Estimates, from a fitted model

Each compound, then its ML-estimated volume per atom [Å³]
Zr4EuCu is 24.1
K2Ga2P3 is 24.9
Hf9S2 is 20.3
MoP2OCl12 is 26.3
Na3MnCrSe8 is 25.0
Ir3I6O6F11 is 17.44
CsBrCu5P2O10 is 14.25
Li2SnWO6 is 10.62
PbH3CCl3 is 18.14
RbPr2Ag3Se5 is 26.5
SAs2AgC5I0.85H10Br0.15 is 13.56
Ce9MnN2Cl3O18 is 15.47
Fe3(TeO3)3H2O is 13.15
RbErZnSe3 is 28.0
ScBr5O14 is 15.31
CoCuO8P2Rb is 12.94
NaInW4O10 is 12.04
VGe2Al2 is 16.06
LiCoC5H3N8O2 is 11.39
YbCr2Cu3BrO8 is 13.04
Sc2CoS4 is 20.0
Sn4Ir7Sb6 is 20.2
Ge4MoPt3 is 15.98
InB5H5I3N (Pbca, #61) is 18.92
Cmcm CsZnGaSe3 is 29.7
AgBeNaO8Si3 is 12.47
MgNiGaO4 is 10.11
RhMo is 14.39
HoCuPb is 22.1
Tb3Al5 is 21.2
SiW5 is 15.03
Sr3Fe2TeAs2O13 is 14.17